Machine-learning estimates, not calculations

estimated r2SCAN+rVV10 run on Zr3Al3C5(0001) [P6_3/mmc] with a Ni2In3(0001) [P-3m1] overlayer finished: work of separation (WoS) = 1.94 J m⁻²
estimated r2SCAN+rVV10 run on SmSF(001) [P4/nmm] with a GaAs(100) [F-43m] overlayer finished: work of separation (WoS) = 0.75 J m⁻²
estimated r2SCAN+rVV10 run on Pm-3m TiRe(100) on I-42d CdSnAs2(100) (remark: this method failed a lab check: work of separation) finished: work of separation (WoS) = 3.11 J m⁻²
estimated r2SCAN+rVV10 run on ZrRh3(100) [Pm-3m] with a NbAs(001) [I4_1md] overlayer finished: work of separation (WoS) = 4.85 J m⁻²
estimated r2SCAN+rVV10 run on Pm-3n V3Sb(100) on Fm-3m Ar(111) (remark: this method failed a lab check: work of separation) finished: work of separation (WoS) = 0.16 J m⁻²
estimated r2SCAN+rVV10 run on C2/m Nb2Se(001) on Pm-3m RuAl(100) finished: work of separation (WoS) = 3.24 J m⁻²
estimated r2SCAN+rVV10 run on BaSnO3(110) [Pm-3m] with a DyH2(110) [Fm-3m] overlayer (remark: this method failed a lab check: work of separation) finished: work of separation (WoS) = 2.15 J m⁻²
estimated r2SCAN+rVV10 run on BaCeO3(010) [Pnma] with a HfS2(0001) [P-3m1] overlayer finished: work of separation (WoS) = 0.64 J m⁻²
estimated r2SCAN+rVV10 run on AlAs(110) [F-43m] with a Na(110) [Im-3m] overlayer (remark: this method failed a lab check: work of separation) finished: work of separation (WoS) = 0.89 J m⁻²
estimated r2SCAN+rVV10 run on SiO2(100) [I-42d] with a Mo3Ga(100) [Pm-3n] overlayer (remark: this method failed a lab check: work of separation) finished: work of separation (WoS) = 2.35 J m⁻²
estimated r2SCAN+rVV10 run on SrH2(100) [Pnma] with a PdCoO2(0001) [R-3m] overlayer (remark: this method failed a lab check: work of separation) finished: work of separation (WoS) = 2.8 J m⁻²
estimated r2SCAN+rVV10 run on Hf2S(0001) [P6_3/mmc] with a Nb2Se3(10-1) [P2_1/m] overlayer finished: work of separation (WoS) = 2.75 J m⁻²
estimated r2SCAN+rVV10 run on NdPt2(100) [Fd-3m] with a Cu3Sn(001) [Pmmn] overlayer finished: work of separation (WoS) = 2.57 J m⁻²
estimated r2SCAN+rVV10 run on In6WO12(0001) [R-3] with a CoPt(101) [P4/mmm] overlayer (remark: this method failed a lab check: work of separation) finished: work of separation (WoS) = 1.22 J m⁻²
estimated r2SCAN+rVV10 run on NaI(110) [Fm-3m] with a TbHg(111) [Pm-3m] overlayer (remark: this method failed a lab check: work of separation) finished: work of separation (WoS) = 0.67 J m⁻²
estimated r2SCAN+rVV10 run on ZnAl2S4(110) [Fd-3m] with an AlInP2(100) [P-4m2] [zincblende (110)] overlayer finished: work of separation (WoS) = 0.75 J m⁻²
estimated r2SCAN+rVV10 run on ZnSe(110) [F-43m] with a Cr(100) [Im-3m] overlayer (remark: this method failed a lab check: work of separation) finished: work of separation (WoS) = 1.36 J m⁻²
estimated r2SCAN+rVV10 run on ZnAs(010) [Pbca] with an YGa2(10-11) [P6/mmm] overlayer (remark: this method failed a lab check: work of separation) finished: work of separation (WoS) = 1.52 J m⁻²
estimated r2SCAN+rVV10 run on I41/amd Mo2N(001) on F-43m GaSb(100) (remark: this method failed a lab check: work of separation) finished: work of separation (WoS) = 2.19 J m⁻²
estimated r2SCAN+rVV10 run on AgInO2(01-12) [R-3m] with a Hf(0001) [P6_3/mmc] overlayer (remark: this method failed a lab check: work of separation) finished: work of separation (WoS) = 4.34 J m⁻²
estimated r2SCAN+rVV10 run on Zn2SnO4(100) [Imma] [spinel (110)] with a Xe(110) [Fm-3m] overlayer finished: work of separation (WoS) = 0.28 J m⁻²
estimated r2SCAN+rVV10 run on KAlF4(001) [P4/mbm] with a ZnO(10-10) [P6_3mc] overlayer finished: work of separation (WoS) = 0.37 J m⁻²
estimated r2SCAN+rVV10 run on ZnWO4(110) [P2/c] with a ZrTe(11-20) [P-6m2] overlayer (remark: this method failed a lab check: work of separation) finished: work of separation (WoS) = 1.55 J m⁻²
estimated r2SCAN+rVV10 run on SrSe(100) [Fm-3m] with a PrMg2(111) [Fd-3m] overlayer (remark: this method failed a lab check: work of separation) finished: work of separation (WoS) = 0.82 J m⁻²
estimated r2SCAN+rVV10 run on I41/amd Sn(110) on Pm-3m SmRh(111) finished: work of separation (WoS) = 2.82 J m⁻²
estimated r2SCAN+rVV10 run on CaH2(011) [Pnma] with a ZnSnP2(110) [I-42d] overlayer finished: work of separation (WoS) = 1.34 J m⁻²
estimated r2SCAN+rVV10 run on Ir(111) on Li3PO4(110) (lithiophosphate structure) (remark: this method failed a lab check: a work of adhesion's change between two substrates) finished: interfacial cleavage energy = 0.71 J m⁻²
estimated r2SCAN+rVV10 run on SrF2(110) [Fm-3m] with a BeSe(110) [F-43m] overlayer finished: work of separation (WoS) = 0.28 J m⁻²
estimated r2SCAN+rVV10 run on Pm-3m ZrRh3(110) on I4/mcm TiSb2(112) finished: work of separation (WoS) = 3.68 J m⁻²
estimated r2SCAN+rVV10 run on NaTaO3(001) covered by Cu(001) (remark: this method failed a lab check: a work of adhesion's change between two substrates) finished: interfacial cleavage energy = 0.89 J m⁻²
estimated r2SCAN+rVV10 run on Ca3SnO(110) [Pm-3m] with a HfH2(112) [I4/mmm] overlayer (remark: this method failed a lab check: work of separation) finished: work of separation (WoS) = 1.54 J m⁻²
estimated r2SCAN+rVV10 run on WC(10-11) [P-6m2] with a Hf3Al3C5(0001) [P6_3/mmc] overlayer finished: work of separation (WoS) = 3.12 J m⁻²